Surrogate-model predictions

{"formula": "ZnO", "case": "nearest-neighbor Ni_{i}–V_{Zn} pair", "xc": "ML-predicted HSE06", "remark": "shallow levels aren't counted", "transition level ε(+1/0) measured from the VBM [eV]": 0.43}
{"formula": "zinc-blende SiGe", "sg": "F-43m", "case": "Au on Si's site next to Pd on Ge's site, an ordered alloy", "xc": "ML-estimated HSE06", "E_bind (energy released on pairing) for (Au_{Si}–Pd_{Ge})^-1 from Au_{Si}^-1 + Pd_{Ge}^0 [eV]": 1.06}